Estimated by a model fitted to DFT

When the N–Ga complex (N$_{\mathrm{O}}$–Ga$_{\mathrm{Al}}$) in theta-alumina in C2/m is calculated with ML-estimated DFT-HSE06 (remark: shallow levels aren't counted), the acceptor ionization energy (0/-1) is 2.53 eV. When the Co–Ag complex (Co$_{\mathrm{i}}$–Ag$_{\mathrm{Si}}$) in c-silicon is calculated with ML-DFT-HSE06 (remark: shallow levels aren't counted), the acceptor ionization energy (0/-1) is 0.8 eV. We ran ML-DFT-HSE06 on P on O's site next to Sc on Hf's site in monoclinic HfO2 in P21/c (remark: shallow levels aren't counted) and found that its ε(+2/0) − E$_{v}$ is 2.73 eV. When the K–Fe complex (K$_{\mathrm{i}}$–Fe$_{\mathrm{i}}$) in cubic diamond (carbon) is calculated with surrogate DFT-HSE06 (remark: shallow levels aren't counted), the acceptor ionization energy (0/-1) is 5.02 eV. When the Cu–Cl complex (Cu$_{\mathrm{i}}$–Cl$_{\mathrm{S}}$) in zinc-blende ZnS is calculated with estimated DFT-HSE06 (remark: shallow levels aren't counted), the ε(+2/0) − E$_{v}$ is 2.32 eV. We ran ML-estimated DFT-HSE06 on the Ge–Be complex (Ge$_{\mathrm{La}}$–Be$_{\mathrm{La}}$) in hexagonal lanthanum oxide (remark: shallow levels aren't counted) and found that its ε(+2/0) − E$_{v}$ is 1.1 eV. When the Pt–B complex (Pt$_{\mathrm{Si}}$–B$_{\mathrm{Ge}}$) in zinc-blende SiGe (compositionally ordered alloy) is calculated with ML-estimated DFT-HSE06 (remark: shallow levels aren't counted), the acceptor ionization energy (0/-1) is 0.41 eV. When S on N's site next to interstitial Be in wurtzite GaN in P63mc is calculated with ML-estimated DFT-HSE06 (remark: shallow levels aren't counted), the ε(+3/+1) − E$_{v}$ is 2.82 eV. When Ag on Cd's site next to interstitial Co in zinc-blende CdTe in F-43m is calculated with estimated DFT-HSE06 (remark: shallow levels aren't counted), the ε(+1/0) − E$_{v}$ is 0.52 eV. We ran ML-estimated DFT-HSE06 on P on F's site next to interstitial F in CaF2 in Fm-3m (remark: shallow levels aren't counted) and found that its acceptor ionization energy (0/-1) is 4.74 eV. We ran ML-DFT-HSE06 on Ge on Si's site next to Se on O's site in ZrSiO4 in I41/amd (remark: shallow levels aren't counted) and found that its ε(+3/+2) − E$_{v}$ is 0.46 eV. When the N–Nb complex (N$_{\mathrm{i}}$–Nb$_{\mathrm{B}}$) in cubic boron arsenide in F-43m is calculated with ML-DFT-HSE06 (remark: shallow levels aren't counted), the acceptor ionization energy (0/-1) is 1.6 eV. We ran ML-predicted DFT-HSE06 on the Na–Cd complex (Na$_{\mathrm{i}}$–Cd$_{\mathrm{Cu}}$) in cuprous oxide in Pn-3m (remark: shallow levels aren't counted) and found that its ε(+2/+1) − E$_{v}$ is 1 eV. When the Cu–Cl complex (Cu$_{\mathrm{Ga}}$–Cl$_{\mathrm{O}}$) in monoclinic gallium oxide is calculated with ML-estimated DFT-HSE06 (remark: shallow levels aren't counted), the ε(+1/0) − E$_{v}$ is 1.25 eV. We ran ML-predicted DFT-HSE06 on Ga on Zn's site next to Sn on Zn's site in ZnTe in F-43m (remark: shallow levels aren't counted) and found that its ε(+3/+1) − E$_{v}$ is 0.65 eV. When Fe on Be's site next to W on Be's site in wurtzite BeO in P63mc is calculated with ML-predicted DFT-HSE06 (remark: shallow levels aren't counted), the ε(+3/+2) − E$_{v}$ is 2 eV.